MgCoRh2N (space group P4/mmm) by ML-r²SCAN -> formation energy -0.25 eV atom⁻¹
VSi2 contact to InP(110) by ML-r²SCAN -> interfacial energy 1.62 J m⁻²
AgGaSiO4 (space group I-4) by ML-r²SCAN -> shear modulus μ 27.3 GPa
Pd2MnIn (space group Fmmm) by ML-r²SCAN -> bulk modulus 135 GPa
Hf4WN2 (space group Cmcm) by ML-r²SCAN -> estimated Eg 0.00 eV
Al4SnO8 (space group C2/m) by ML-r²SCAN -> static relative permittivity 8.1
Be2HfO4 (space group I4/mmm), neutral oxygen vacancy, O-rich limit by ML-r²SCAN -> E_f 6.40 eV
LuVO4 (space group I41/amd), nitrogen atom occupying an oxygen lattice site by ML-HSE (remark: further charges may be stable) -> acceptor level (0/−) above Ev 2.25 eV
YSn3 (space group Cmcm), (Sn_Y + Y_Sn) defect complex, charge: 0 by ML-r²SCAN -> formation energy of a close antisite pair 2.10 eV
a-Nb0.6Ge0.4O2.3 in contact with GaN by ML-r²SCAN with hybrid band edges (remark: a learned potential made the glass; this method failed a lab check) -> conduction-edge offset (Nb0.6Ge0.4O2.3 relative to GaN) 1.10 eV
(001)-oriented Ca2Au7Al3 surface (space group P2/m) by ML-r²SCAN -> γ_surf 0.92 J m⁻²
I4/mmm Pa(101) on Cmcm BaZnOS(010) by ML-r²SCAN+rVV10 with HSE06 band edges (remark: this method failed a lab check) -> n-type Schottky barrier 0.37 eV
interface between Ce(001) and Sr-terminated cubic perovskite-structured SrVO3(001) by ML-r²SCAN+rVV10 (remark: this method failed a lab check) -> work of separation (WoS) 1.52 J m⁻²
(010)-oriented Ag2LiPTeS3 surface (space group Pmn21) by ML-r²SCAN -> E_vac − E_VBM 5.44 eV
amorphous Zr66Nb34 oxide by ML-r²SCAN with HSE06's shift (remark: a learned potential made the glass; this method failed a lab check) -> estimated Tauc-plot optical bandgap 4.37 eV
Pt3RhSe8 (space group R-3m), (10-17) surface by ML-r²SCAN+rVV10 -> work function 5.48 eV
interface between Zr(0001) and MoSi-terminated A15-structured Mo3Si(001) by ML-r²SCAN+rVV10 (remark: this method failed a lab check) -> work of separation (WoS) 4.24 J m⁻²
Si0.03125Ge0.96875/Zn0.4375Cd0.5625S on Ge(110) by ML-HSE06+SOC (remark: this method failed a lab check) -> CBO (Zn0.4375Cd0.5625S relative to Si0.03125Ge0.96875) -0.28 eV
Mg2CdTe3 (space group Cc), Br on Te's site, in the growth that favours it most by ML-r²SCAN+rVV10 with HSE06 band edges (remark: further charges may be stable) -> defect formation energy E^f for a mid-gap Fermi level 0.50 eV
BaSb2F12 (space group P-1), sulfur atom occupying a fluorine lattice site by ML-HSE (remark: further charges may be stable) -> acceptor level (0/−) above Ev 5.87 eV
(101)-oriented PdTaSn surface (space group Pnma) by ML-RPBE -> DFT-RPBE CH3 adsorption energy 0.34 eV
film of R-3c LaAlO3(01-12) on Cmcm Ca3VN3(100) by ML-r²SCAN+rVV10 with HSE06 band edges -> VBO (LaAlO3 relative to Ca3VN3) -2.57 eV
P6422 TaSi2(10-10)/I-42d ZnSnSb2(110) contact by ML-r²SCAN+rVV10 with HSE06 band edges (remark: this method failed a lab check) -> n-type Schottky barrier 0.33 eV
Ga0.3125Al0.6875As/In0.8125Ga0.1875As0.6875P0.3125 heterojunction, pseudomorphic on InP(001) by ML-HSE06+SOC (remark: this method failed a lab check) -> VBO (Al0.6875Ga0.3125As relative to In0.8125Ga0.1875As0.6875P0.3125) -0.13 eV
Zr5Ge3 on AlN(000-1) by ML-r²SCAN with HSE06 band edges (remark: this method failed a lab check) -> n-type Schottky barrier 2.58 eV
film of Immm Na2PtO2(011) on P42/mnm SnO2(100) by ML-r²SCAN+rVV10 with HSE06 band edges -> VBO (Na2PtO2 relative to SnO2) 2.69 eV
Rb2AgSrCl5 (space group Cmc21) by ML-DD-RSH-CAM with spin-orbit coupling -> estimated Eg 6.71 eV
SiPS (space group P21/c) by ML-DD-r²SCANH with spin-orbit coupling -> estimated Eg 3.18 eV
(11-20)-oriented NbSn2W3O10 surface (space group R3m) by ML-r²SCAN -> work function 4.58 eV
Te2Se3 (space group P-1) by ML-r²SCAN+rVV10 -> isotropic average of the lattice thermal conductivity tensor at 300 K without isotopic disorder (phonon Boltzmann equation, r2SCAN meta-GGA) 0.78 W/mK
AgBe2GaS4 (space group I-42m) by ML-r²SCAN (remark: without LO-TO splitting) -> maximum zone-center phonon frequency (no LO-TO splitting) 541 1/cm
largely disordered Ca3Al/a-Al2O3 stack, interfacial oxygen 2 nm⁻² by ML-r²SCAN (remark: a learned potential made the glass; this method failed a lab check) -> effective gate work function φm,eff 3.13 eV